Machine-learning estimates for real and hypothetical materials

With ML-HSE06, we obtain for SiBi₂Te (space group R3m) an estimated band gap of 0.00 eV.
Calculations on Tl2YP2S7 (space group C2/c) with ML-HSE06 yield an estimated band gap of 3.08 eV.
With ML-HSE06, we obtain for Ta8Ni2AuIn4 (space group I-42m) an estimated band gap of 0.00 eV.
Calculations on CaY2HfSe6 (space group R-3) with ML-HSE06 with spin-orbit coupling yield an estimated band gap of 2.33 eV.